Estimates, from a fitted model

Columns: ML-estimated thermal conductivity [W/mK]; ML-estimated Debye temperature [K]; ML-estimated bulk modulus [GPa]
Nb<sub>3</sub>NO<sub>6</sub> (No. 5): 2.5 483 181
RbSn<sub>2</sub>Cl<sub>5</sub>: 0.57 165 17.2
RbBCl<sub>4</sub>: 0.9 151 9.5
Fe0.54Ta0.46C2: 18 555 229
Cd0.2Mn0.8Te: 2.0 157 34.4
SbGeS<sub>3</sub>: 1.5 219 23.5
EuAl<sub>11.88</sub>Fe<sub>0.12</sub>O<sub>19</sub>: 7.8 800 209
SrAg2O2: 1.4 238 77
Sc<sub>2</sub>SiI<sub>2</sub>: 2.6 225 29.8
TmInAs<sub>2</sub>: 6.8 242 70
Si0.64Sn0.36S2: 2.5 240 22.2
Gd<sub>2.98</sub>Pb<sub>0.02</sub>Fe<sub>5</sub>O<sub>12</sub>: 4.5 494 157
MgGe<sub>0.1</sub>Si<sub>0.9</sub>N<sub>2</sub>Yb<sub>0.02</sub>O<sub>0.03</sub>: 15 837 178
Cd<sub>0.34</sub>Mn<sub>0.66</sub>Te: 1.7 163 37.0
TlCd<sub>5</sub>Cl<sub>11</sub>: 0.72 169 23.1
Zr<sub>0.9</sub>Ti<sub>0.1</sub>CoSb: 12 393 134
ScCo5As3: 2.7 391 161
IrO<sub>6</sub>Rb<sub>4</sub>Ru: 1.7 224 47.3
SmLuO<sub>3</sub> (No. 62): 2.3 401 159
K0.45Ag0.5Ga0.02In0.98Te2: 0.51 145 21.9
SrMg<sub>2</sub>Mn<sub>3</sub>CO<sub>11</sub>: 2.7 519 125
MoGe<sub>2</sub>S<sub>4</sub>: 2.8 257 32.2
CuSb2: 26 238 71
YbMg<sub>2</sub>As<sub>2</sub>: 3.6 309 55
Ho<sub>2</sub>O<sub>2</sub>Se<sub>0.94</sub>Cr<sub>0.06</sub> (No. 164): 5.5 347 120
Bi<sub>2</sub>P<sub>4</sub>Se<sub>13</sub>: 1.1 167 25.9
TmO: 24 352 152
SbClSe: 1.1 165 25.5
Sc0.24In0.76N: 17 432 142
TlLiS: 1.0 160 20.8
SrBa<sub>2</sub>Sb<sub>2</sub>: 1.4 164 26.8
TiC0.8075N0.1425: 39 911 244